These calculated values have been blurred a little, so none is exact.

Our approximate r²SCAN estimate of the energy for Ge-site substitution in the second Si$_{0.5}$Ge$_{0.5}$ atomic layer with respect to the main interfacial site for substitutional Al on Ge or Si sites at the Si$_{0.5}$Ge$_{0.5}$/Si(001) interface (1.69×10¹⁴ per cm²) (remark: the alloy is an ordered stand-in) is about 0.06 eV.
Applied to a pair made of a native oxygen interstitial and substitutional germanium on the aluminum site (O$_{\mathrm{i}}$–Ge$_{\mathrm{Al}}$) in corundum (aluminium oxide), approximate HSE06 gives the metastable (-1/-2) double acceptor level below the conduction band as 2.41 eV.
Here the work of separation for trigonal PtSe$_{2}$(0001) on a tetragonal Hf$_{2}$Si(101) substrate is given by approximate r2SCAN+rVV10 as 2.01 J m-2.
Using approximate HSE06, we find that the (+1/0) donor level above the valence band for a pair made of substitutional zinc on the tin site and substitutional antimony on the tin site (Zn$_{\mathrm{Sn}}$–Sb$_{\mathrm{Sn}}$) in rutile tin(IV) oxide (P4$_{2}$/mnm, no. 136) is about 0.17 eV.
Method: approximate HSE06 with spin–orbit coupling; property: hole barrier from the first layer into the second layer; structure: AlGaSb (Al fraction 0.75)/In$_{0.9375}$Ga$_{0.0625}$As$_{0.9375}$Sb$_{0.0625}$, pseudomorphic on GaSb(001); value: about 0.4 eV.
The vacancy formation energy (VFE) that approximate r²SCAN assigns to vacancy-mediated gallium diffusion on the rhodium sublattice in metallic rhodium (Rh) is 1.71 eV.
For the (-1/-3) transition level above the valence band for a pair made of a vacant oxygen site and substitutional yttrium on the hafnium site (Va$_{\mathrm{O}}$–Y$_{\mathrm{Hf}}$) in o-hafnium dioxide (Pca2$_{1}$, no. 29), the approximate PBE0 value is about 6.0 eV.
